Neural-network predictions for materials that may not exist (not simulated directly):

Within ML-r2SCAN meta-GGA, non-crystalline Si0.48Ta0.28Sr0.24O1.655N0.164 (remark: a learned potential made the glass) is found to have a formation energy per atom (ΔE_f) of -2.9 eV per atom.
Within ML-r2SCAN+rVV10, Pu1 Rb2 S6 Y2 in C2/m (remark: without LO-TO splitting) is found to have a highest Γ-point phonon frequency of 295 cm-1.